Estimates for ideal, clean interfaces

ML-estimated r2SCAN+rVV10 run on P21/m TaSe3(001) on Pm-3m FeCo(110) finished: work of separation = 1.98 J/m²
ML-estimated r2SCAN+rVV10 run on orthorhombic LaLuO3 (100)/tetragonal CuBSe2 (101) finished: work of separation = 1.1 J/m²
ML-estimated r2SCAN+rVV10 run on tetragonal Ti5Si4 (100)/rhombohedral Ba2NF (01-12) (remark: this method failed a lab check: work of separation) finished: work of separation = 1.51 J/m²
ML-estimated r2SCAN+rVV10 run on α-Ti3AlC2 (0001)/hexagonal Pm (0001) finished: work of separation = 2.92 J/m²
ML-estimated r2SCAN+rVV10 run on B3 BeTe (110)/hexagonal WS2 (0001) finished: work of separation = 0.21 J/m²
ML-estimated r2SCAN+rVV10 run on orthorhombic Pt2Ge3 (100)/B2 ThTe (110) finished: work of separation = 2.32 J/m²
ML-estimated r2SCAN+rVV10 run on hexagonal K3Sb (10-10)/monoclinic SrBi2O4 (100) finished: work of separation = 0.2 J/m²
ML-estimated r2SCAN+rVV10 run on cubic LaH2 (110)/orthorhombic ThS2 (100) (remark: this method failed a lab check: work of separation) finished: work of separation = 1.35 J/m²
ML-estimated r2SCAN+rVV10 run on tetragonal Sr3Ti2O7 (001)/cubic TlBr (100) finished: work of separation = 0.41 J/m²
ML-estimated r2SCAN+rVV10 run on ilmenite-type CaSnO3 (10-14)/tetragonal WO3 (001) finished: work of separation = 0.76 J/m²
ML-estimated r2SCAN+rVV10 run on Fm-3m AcH2(111) on Pm-3m TmIn3(111) finished: work of separation = 1.37 J/m²
ML-estimated r2SCAN+rVV10 run on rhombohedral RbSmO2 (10-11)/tetragonal CdSiAs2 (110) finished: work of separation = 0.82 J/m²
ML-estimated r2SCAN+rVV10 run on tetragonal YB4 (001)/cubic Sr3SnO (100) finished: work of separation = 3.86 J/m²
ML-estimated r2SCAN+rVV10 run on orthorhombic Ca2SnO4 (010)/orthorhombic perovskite GdGaO3 (001) finished: work of separation = 2.5 J/m²
ML-estimated r2SCAN+rVV10 run on hexagonal NbN (10-11)/hexagonal MoP (0001) finished: work of separation = 4.89 J/m²
ML-estimated r2SCAN+rVV10 run on full-Heusler Co2FeAl (110)/cubic Sc2O3 (110) (remark: this method failed a lab check: work of separation) finished: work of separation = 1.09 J/m²
ML-estimated r2SCAN+rVV10 run on rhombohedral NiS (02-21)/TiSi2 (010) (Cmcm) finished: work of separation = 3.12 J/m²
ML-estimated r2SCAN+rVV10 run on cubic LaTe (100)/cubic ScPtSb (110) (remark: this method failed a lab check: work of separation) finished: work of separation = 1.27 J/m²
ML-estimated r2SCAN+rVV10 run on CsCl-type TiRe (100)/orthorhombic Cu2ZnSiS4 (110) (remark: this method failed a lab check: work of separation) finished: work of separation = 2.22 J/m²
ML-estimated r2SCAN+rVV10 run on A15 Nb3Au (100)/rhombohedral Ga2O3 (01-12) (remark: this method failed a lab check: work of separation) finished: work of separation = 3.1 J/m²
ML-estimated r2SCAN+rVV10 run on P63mc MoN(10-10) on P4/nmm ZrSiSe(001) finished: work of separation = 0.66 J/m²
ML-estimated r2SCAN+rVV10 run on hexagonal MgB2 (0001)/trigonal ThCu2P2 (0001) (remark: this method failed a lab check: work of separation) finished: work of separation = 2.07 J/m²
ML-estimated r2SCAN+rVV10 run on hexagonal Ru (0001)/trigonal Ti2O (10-10) finished: work of separation = 5.77 J/m²
ML-estimated r2SCAN+rVV10 run on trigonal Ti6O (0001)/tetragonal CoPt (100) finished: work of separation = 5.44 J/m²
ML-estimated r2SCAN+rVV10 run on cubic TaN (100)/tetragonal PaAs2 (001) finished: work of separation = 1.63 J/m²
ML-estimated r2SCAN+rVV10 run on delafossite PtCoO2 (0001)/monoclinic NbTe2 (20-1) finished: work of separation = 2.68 J/m²
ML-estimated r2SCAN+rVV10 run on Pm-3m SrMg(111) on P-3m1 Tm2O2S(0001) (remark: this method failed a lab check: work of separation) finished: work of separation = 1.55 J/m²
ML-estimated r2SCAN+rVV10 run on monoclinic Ni3Sn4 (001)/tetragonal BiOI (001) (remark: this method failed a lab check: work of separation) finished: work of separation = 0.41 J/m²
ML-estimated r2SCAN+rVV10 run on body-centered cubic Li (111)/tetragonal Ta2Si (112) finished: work of separation = 2.34 J/m²
ML-estimated r2SCAN+rVV10 run on F-43m AlAs(100) on P63/mmc CuScO2(11-22) finished: work of separation = 2.65 J/m²
ML-estimated r2SCAN+rVV10 run on P21 Te2O5(10-1) on R-3m RbTbS2(10-14) finished: work of separation = 0.97 J/m²
ML-estimated r2SCAN+rVV10 run on hexagonal close-packed Os (10-10)/hexagonal ZnO (10-10) (remark: this method failed a lab check: work of separation) finished: work of separation = 2.29 J/m²